Machine-learning estimates for possibly hypothetical materials (not first-principles results)

| crystal | symmetry | case | method | remark | result |
|---|---|---|---|---|---|
| trigonal La2O3(0001) grown on rhombohedral AgScO2(0001) | - | - | ML-r2SCAN+rVV10 | this method failed a lab check | work per unit area to separate the interface into two free surfaces 1.22 J m-2 |
| Na2S3Zr | No. 63 | - | ML-r2SCAN and r2SCAN+rVV10 | - | optical dielectric constant 4.68 |
| Ca4Zr5SiO16 | Cm | (010) surface | ML-r²SCAN | - | IP 5.87 eV |
| amorphous Si0.7Be0.3O1.7 on GaN | - | - | ML-r2SCAN with hybrid band edges | a learned potential made the glass; this method failed a lab check | conduction band offset Ec(Si0.7Be0.3O1.7) − Ec(GaN) 4.10 eV |